{"compound": "MgLi4Mn2 intermetallic", "space_group": "R-3m", "system": "(21-37) surface plane", "method": "ML-r2SCAN meta-GGA", "surface energy per unit area [J m-2]": 0.69}
{"compound": "BiGaCr2S6 (bismuth gallium chromium sulfide)", "space_group": "P21/m", "system": "S monovacancy (V_S)", "method": "ML-DD-RSH-CAM", "remark": "further charges may be stable", "(+/0) charge transition level above the VBM [eV]": 1.00}
{"compound": "C", "space_group": "P63/mmc", "system": "aluminum dissolved at low concentration", "method": "ML-r2SCAN+rVV10", "solution energy E_sol (elemental solute reference) [eV]": 6.03}
{"compound": "beta-Li3AsO4", "system": "Br substitutional on O (Br_O)", "method": "an ML model of the study of a defect (r2SCAN+rVV10, against HSE06's band edges)", "remark": "further charges may be stable", "energy of formation of the defect with the Fermi energy at the gap centre, in the growth limit that favours it [eV]": 2.22}